Within ML-r²SCAN with HSE06 band edges, N substituting for P in P3 Ru1 (P-1, No. 2) (in the growth that favours it most) (remark: further charges may be stable) is found to have a defect formation energy E^f for a mid-gap Fermi level of 1.95 eV. Within ML-r²SCAN with HSE06 band edges, Mg on Ga's site in GaP (P63mc) (in the growth that favours it most) (remark: further charges may be stable) is found to have a defect formation energy E^f for a mid-gap Fermi level of 0.28 eV. Pr substituting for Cd in copper cadmium germanium sulfide (Pmn2_1, No. 31) (in the growth that favours it most) was studied in ML-r²SCAN with HSE06 band edges (remark: further charges may be stable), where its defect formation energy E^f for a mid-gap Fermi level equals 1.30 eV. Within ML-r²SCAN with HSE06 band edges, P substituting for S in platinous sulfide (P4_2/m, No. 84) (in the growth that favours it most) (remark: further charges may be stable) is found to have a defect formation energy E^f for a mid-gap Fermi level of 0.85 eV. Within ML-r²SCAN+rVV10 with HSE06 band edges, I substituting for S in Au1 P1 S4 (P-1, No. 2) (in the growth that favours it most) (remark: further charges may be stable) is found to have a defect formation energy E^f for a mid-gap Fermi level of 1.78 eV. Pb substituting for Bi in As1 Bi1 Ca2 O6 (Cmc2_1, No. 36) (in the growth that favours it most) was studied in ML-r²SCAN with HSE06 band edges (remark: further charges may be stable), where its defect formation energy E^f for a mid-gap Fermi level equals -0.01 eV. A Zn-on-Hg antisite defect in ordered Mg0.5Hg0.25Zn0.25S (I-42m, No. 121) (in the growth that favours it most) was studied in ML-r²SCAN+rVV10 with HSE06 band edges (remark: further charges may be stable), where its defect formation energy E^f for a mid-gap Fermi level equals 0.00 eV. The Na self-interstitial in Be1 Ge1 Na2 O4 (P2_1/c, No. 14) (in the growth that favours it most) was studied in ML-r²SCAN with HSE06 band edges (remark: further charges may be stable), where its defect formation energy E^f for a mid-gap Fermi level equals 0.51 eV.